Formula  Space group  Case  Method  Result
Re5CN(11-20) surface  P-6m2  -  ML-r2SCAN meta-GGA  E_ads of OH (r2SCAN) -1.45 eV
ordered Sr0.2Ca0.8Pd(001) surface  P4/mmm  -  ML-RPBE  RPBE-calculated hydrogen adsorption energy ΔE_H* -0.31 eV
ordered Ta0.5Nb0.5S3(100) surface  P-1  -  ML-RPBE  RPBE-calculated hydrogen adsorption energy ΔE_H* 0.53 eV
Ca2FeRh2  Immm  (123) surface  an ML model of the study of adsorption in HSE06 (starting from r²SCAN's structures)  HSE06 adsorption energy of OH -1.61 eV
CrB-type TaB(010) surface  -  -  ML-RPBE  RPBE adsorption energy of CO -2.61 eV
BaCaGe (barium calcium germanide)  Pnma  (001) facet  ML-RPBE  RPBE-calculated hydrogen adsorption energy ΔE_H* -0.09 eV
Fe-Li compound Fe5Li  Cmmm  (010) facet  ML-r2SCAN meta-GGA  O adsorption energy (r2SCAN) -1.76 eV
InTiSi (indium titanium silicide)  P4/nmm  (001) facet  ML-RPBE  RPBE-calculated nitrogen adsorption energy ΔE_N* 0.46 eV
Ac-Mg-In compound AcMgIn2  Pnma  (010) facet  ML-RPBE  RPBE-calculated oxygen adsorption energy ΔE_O* -1.94 eV
VMnNdLiSb4(0001) surface  P3m1  -  an ML model of the study of adsorption in HSE06 (starting from r²SCAN's structures)  O adsorption energy (HSE06) 0.07 eV
GaPd2Te2 (gallium palladium telluride)  Ibam  (010) facet  an ML model of the study of adsorption in HSE06 (starting from r²SCAN's structures)  S adsorption energy (HSE06) 0.84 eV
Pu4O5  P42/nmc  (201) surface  an ML model of the study of adsorption in HSE06 (starting from r²SCAN's structures)  HSE06 adsorption energy of OH -1.71 eV
K2NiCuO4  Fdd2  (011) surface  ML-RPBE  RPBE adsorption energy of CH3 0.09 eV
NaBiSe2 (sodium bismuth selenide)  P41212  (211) facet  an ML model of the study of adsorption in HSE06 (starting from r²SCAN's structures)  HSE06 adsorption energy of CO -0.16 eV
Mo5Si4 (molybdenum silicide)  P21/c  (010) facet  ML-RPBE  RPBE-calculated hydrogen adsorption energy ΔE_H* -0.45 eV
α-V3S(102) surface  -  -  ML-RPBE  RPBE-calculated chlorine adsorption energy ΔE_Cl* -2.17 eV
Al3Pt5Au4  P4/mmm  (001) surface  ML-r2SCAN meta-GGA  O adsorption energy (r2SCAN) 2.71 eV
MgRuO4  P2/c  (010) surface  an ML model of the study of adsorption in HSE06 (starting from r²SCAN's structures)  H adsorption energy (HSE06) -1.52 eV
V9NaC6Se6(10-11) surface  P-31m  -  ML-RPBE  RPBE-calculated nitrogen adsorption energy ΔE_N* 0.46 eV
Ag8As (silver arsenide)  Cmcm  (130) facet  ML-RPBE  RPBE-calculated oxygen adsorption energy ΔE_O* 1.55 eV
Sr-Al-V-Rh compound Sr2AlV8Rh3  Pm  (10-1) facet  ML-RPBE  RPBE-calculated nitrogen adsorption energy ΔE_N* -1.89 eV
Th-Sc-Al compound ThScAl2  Cmcm  (112) facet  an ML model of the study of adsorption in HSE06 (starting from r²SCAN's structures)  HSE06 adsorption energy of HCOO -3.55 eV
Pd-Cu-In compound Pd6Cu5In  Cmmm  (313) facet  an ML model of the study of adsorption in HSE06+D4 (starting from r²SCAN's structures)  HSE06+D4 adsorption energy of hydrogen -0.64 eV
Fe3Co4Cr  P4/mmm  (113) surface  ML-RPBE  RPBE adsorption energy of CO -1.59 eV